Predictions of a model fitted to DFT for materials that may not exist.

Crystal & Symmetry & Functional & Phonon cutoff frequency [cm^-1] \\
\hline
Ga$_{6}$Al$_{2}$Te$_{9}$Se$_{3}$ & Cm & ML-r2SCAN+rVV10 & 384 \\
SrCu & Cmcm & ML-DFT (r2SCAN) & 169 \\
Li$_{6}$ZnTe$_{4}$O$_{16}$ & P2$_{1}$/c & ML-DFT (r2SCAN) & 816 \\
CoMo$_{2}$Ge & Imm2 & ML-DFT (r2SCAN) & 300 \\
CuNb$_{3}$Sb$_{3}$As$_{3}$O$_{19}$ & P-1 & ML-r2SCAN+U & 939 \\
PtK$_{2}$F$_{6}$ & Fm-3m & ML-r2SCAN+rVV10 & 632 \\
CsBi2Ho(PO4)2 & P-3m1 & ML-DFT (r2SCAN) & 1163 \\
Ba4MgSe5 & R-3m & ML-r2SCAN+rVV10 & 230 \\